Estimates, from a fitted model

# ML-estimated bandgap [electron-volts]; ML-estimated bulk modulus B [GPa]; ML-estimated thermal conductivity [W/(m K)]; ML-estimated Debye temperature θ_D [kelvin]
strontium bromide iodide (SrIBr) 5.54 25 0.74 156
BiCuSe2 0.67 50 0.76 183
Ca2Sn0.4Si0.6S4 2.90 45 1.40 307
Ba3P4S16Sm2 (Pbcn) 3.26 34 0.89 243
Ti0.95Si0.05O2 3.28 200 5.3 687
Ru0.08C0.92 (P6_3/mmc) 2.68 150 58 798
Hg4In5KTe12 1.01 24 0.54 133
ScCuTe2 0.54 47 1.97 215
Co0.9Ni0.1I2O6 (P2_1) 3.50 30 1.56 245
Ca3Se3ClO8 4.77 49 2.06 329
Nd4O3N2 1.85 120 2.27 346
Mn2Zr0.97Hf0.03Se6 0.98 39 3.17 221
Hf0.1SrZr0.9Ag2Se4 1.44 43 0.489 177
Ag1.4214Cu0.6386Zn1.02Ge0.57Si0.41Se4 1.70 59 0.51 220
LaS2Sb 1.06 56 13.6 232
Cd0.94Be0.06Te 1.65 43 2.44 163
Zn0.48Hg0.52Se 0.77 56 1.16 187
BiCl2CuO 1.72 51 0.79 213
Bi0.54Sb1.46Te3 0.16 39 1.17 166
RuGe0.98Si0.02 0.15 180 5.5 387
BaCu3S12Ti4 0.32 79 0.76 332
Zn0.55S0.82Ga0.45P0.18 2.56 61 4.04 324
Cs2TiAg2S2Te2 1.77 22 0.51 156
CoSiSe 0.53 130 9.3 507
B14Ba6Nd4O33 5.25 73 2.06 366
AgBi7O23Ti6 3.16 100 1.17 342
CsHgSb 0.48 20 0.98 128
La4O13Pd4Rb6 1.58 73 2.11 318
RbYSeS 3.52 43 2.52 261
Li2Pr2GeTe6 0.77 32 0.76 181
Cr2O17Rh3Sc3V2 1.75 150 3.63 475
Ba0.99Sr0.01Fe1.79Se3 0.19 31 1.45 193